formula, space group, theory, average sound velocity [km/s]
Rh2Ni2Sn, P4/mbm, ML-DFT (r2SCAN), 2.96
BaNbAgIn, R3m, ML-r2SCAN+rVV10, 1.76
SnBaTcGe2, I-4m2, ML-DFT (r2SCAN), 2.43
Ca4Y3Al4InAu8, P4/mmm, ML-DFT (r2SCAN), 2.10
C10H10Cl4VP2, C2/c, ML-r2SCAN+rVV10, 2.07
Y8CTe4N3, R-3m, ML-DFT (r2SCAN), 3.57
Mg15Cu2SiNi3, R3, ML-DFT (r2SCAN), 3.52
CaCd2Ga2N4, Cm, ML-DFT (r2SCAN), 3.35
TaWRu4, I41/acd, ML-DFT (r2SCAN), 3.46
Ba2PdSn2, C2/m, ML-DFT (r2SCAN), 1.80
MnPdZn, Pnma, ML-DFT (r2SCAN), 2.53
NiPd9Co2, P4/mmm, ML-DFT (r2SCAN), 2.68
La5Sn3N, I4/mcm, ML-DFT (r2SCAN), 2.40
Ta5VRh2, P-4m2, ML-DFT (r2SCAN), 3.13
NiPtSb4, P2/m, ML-DFT (r2SCAN), 2.62
Se4Co5In, Pm, ML-DFT (r2SCAN), 2.35
Ge5H4N2O5Ba, P21/c, ML-r2SCAN+rVV10, 2.33
Cu3MoO6, Pa-3, ML-DFT (r2SCAN), 3.43
PdVCu6, P4/mmm, ML-DFT (r2SCAN), 2.82
Gd4Ga2O, P21/m, ML-DFT (r2SCAN), 2.04
Cu5Cr2O10, P-1, ML-DFT (r2SCAN), 2.85
Sr4AsS2, Cmcm, ML-r2SCAN+rVV10, 2.93
LaSnTaO6, P-31c, ML-DFT (r2SCAN), 3.19
Sr2Fe4GaSi3, P-4m2, ML-DFT (r2SCAN), 3.37